Rough figures, taken from calculations and perturbed at random

θ-Al₂O₃ (C2/m, no. 12), gallium–gallium defect pair (Ga_Al–Ga_Al) by approximate HSE06 → binding energy Eb for neutral defects (positive if bound) -0.03 eV
β-Ga₂O₃, interstitial tin (Snᵢ) diffusion, doubly positive by approximate HSE06 → migration energy barrier along the [0 1 0] direction 1.09 eV
diamond-cubic C, interstitial bromine (Brᵢ) diffusion, singly negative by approximate HSE06 (remark: r2SCAN's barrier changed by +0.36 eV from the smaller supercell to the larger, so it may not be converged in the cell's size) → three-dimensional migration energy 5.67 eV
HfO2 (Pca21), F on O's site next to Zr on Hf's site by approximate HSE06 (remark: some electrons of F_O–Zr_Hf(-3) may be the host's own) → binding energy Eb for F_O′ + Zr_Hf′ + e⁻ → (F_O-Zr_Hf)′′′ (positive if bound) 1.31 eV
4H-SiC, aluminum–carbon defect pair (Al_Si–Cᵢ) by approximate HSE06 → binding energy Eb for Al_Si′ + Cᵢ• → (Al_Si-Cᵢ)× (positive if bound) 0.94 eV
diamond cubic Si (Fd-3m), In on Si's site next to interstitial Ni by approximate HSE06 → (+1/0) defect level above the top of the valence band 0.14 eV
wurtzite AlN, scandium–hydrogen defect pair (Sc_Al–Hᵢ) by approximate HSE06 → binding energy Eb for Sc_Al× + Hᵢ′ → (Sc_Al-Hᵢ)′ (positive if bound) -0.07 eV
h-BN, boron–magnesium defect pair (B_N–Mg_B) by approximate HSE06 (remark: B_N–Mg_B(+3) may not be converged; B_N(+1) may not be converged) → binding energy Eb for B_N• + Mg_B• + h⁺ → (B_N-Mg_B)••• (positive if bound) 7.57 eV
rock salt MgO, interstitial indium (Inᵢ) diffusion, triply positive by approximate r²SCAN (remark: In r2SCAN a form with the displaced host atom further from the guest, or the host further rearranged, lies up to 0.9 eV below the lowest compact form) → three-dimensional migration energy 1.29 eV
zircon-type HfSiO₄, lanthanum–titanium defect pair (La_Hf–Ti_Hf) by approximate HSE06 → (0/-1) defect level above the top of the valence band 0.87 eV
rhombohedral LaAlO₃ (R-3c, no. 167), oxygen divacancy (Va_O–Va_O) by approximate HSE06 → (+4/+2) defect level above the top of the valence band 3.37 eV
zinc blende AlAs (F-43m, no. 216), silicon–tellurium defect pair (Si_Al–Te_As) by approximate HSE06 → (+2/0) defect level above the top of the valence band 1.47 eV